A fitted model's guesses.

formula & functional & remark & result \\
\hline
Ba0.5Ca0.5TiO3/PbTiO3 on Sr0.5Pb0.5SnO3(001) & an ML model of a dielectric-dependent hybrid with spin–orbit coupling & this method failed a lab check & Ev(Ba₀.₅Ca₀.₅TiO₃) - Ev(PbTiO₃) -0.85 eV \\
LaScO3/Ba0.5Pb0.5Zr0.75Hf0.25O3 on SrZrO3(001) & an ML model of a dielectric-dependent hybrid with spin–orbit coupling & this method failed a lab check & Ev(LaScO₃) - Ev(Ba₀.₅Pb₀.₅Zr₀.₇₅Hf₀.₂₅O₃) -0.43 eV \\
BiGaO₃/LaGaO₃ heterojunction, strained to AgNbO₃ (001) & an ML model of a dielectric-dependent hybrid with spin–orbit coupling & this method failed a lab check & Ev(BiGaO₃) - Ev(LaGaO₃) 0.99 eV \\
PbTi₀.₇₅Hf₀.₂₅O₃/PbTiO₃ heterojunction, strained to BaTiO₃ (001) & an ML model of a dielectric-dependent hybrid with spin–orbit coupling & this method failed a lab check & Ev(PbHf₀.₂₅Ti₀.₇₅O₃) - Ev(PbTiO₃) -0.13 eV \\
KTaO₃/LaScO₃ heterojunction, strained to BaSn₀.₂₅Ge₀.₇₅O₃ (001) & an ML model of a dielectric-dependent hybrid with spin–orbit coupling & this method failed a lab check & Ev(KTaO₃) - Ev(LaScO₃) -0.13 eV \\
β-Al1.25Ga0.75O3/β-Al1.5Ga0.5O3 on β-Al1.25In0.25Ga0.5O3(001) & an ML model of a dielectric-dependent hybrid with spin–orbit coupling & this method failed a lab check & Ev(β-Al₁.₂₅Ga₀.₇₅O₃) - Ev(β-Al₁.₅Ga₀.₅O₃) 0.09 eV \\
β-Al1.25In0.25Ga0.5O3/β-Al0.75In0.25GaO3 on β-Al1.25Ga0.75O3(−201) & an ML model of a dielectric-dependent hybrid with spin–orbit coupling & this method failed a lab check & Ev(β-Al₁.₂₅In₀.₂₅Ga₀.₅O₃) - Ev(β-Al₀.₇₅In₀.₂₅GaO₃) -0.17 eV \\
β-Ga₀.₅Al₁.₅O₃/β-Ga₂O₃ heterojunction, strained to β-Al₀.₂₅In₀.₂₅Ga₁.₅O₃ (001) & an ML model of a dielectric-dependent hybrid with spin–orbit coupling & this method failed a lab check & Ev(β-Al₁.₅Ga₀.₅O₃) - Ev(β-Ga₂O₃) -0.26 eV \\
PbGe₀.₇₅Hf₀.₂₅O₃/Ag₀.₅Na₀.₅TaO₃ heterojunction, strained to BaTiO₃ (001) & an ML model of a dielectric-dependent hybrid with spin–orbit coupling & this method failed a lab check & Ev(PbHf₀.₂₅Ge₀.₇₅O₃) - Ev(Na₀.₅Ag₀.₅TaO₃) 0.38 eV \\
KTaO3/NaNbO3 on Sr0.5Ca0.5Zr0.25Ti0.75O3(001) & an ML model of a dielectric-dependent hybrid with spin–orbit coupling & this method failed a lab check & Ev(KTaO₃) - Ev(NaNbO₃) -0.12 eV \\
SrHf0.75Ti0.25O3/CaZrO3 on SrHf0.75Ti0.25O3(001) & an ML model of a dielectric-dependent hybrid with spin–orbit coupling & this method failed a lab check & Ev(SrHf₀.₇₅Ti₀.₂₅O₃) - Ev(CaZrO₃) 0.17 eV \\
KNbO3/SrHf0.25Sn0.75O3 on YLuO3(001) & an ML model of a dielectric-dependent hybrid with spin–orbit coupling & this method failed a lab check & Ev(KNbO₃) - Ev(SrHf₀.₂₅Sn₀.₇₅O₃) 0.74 eV \\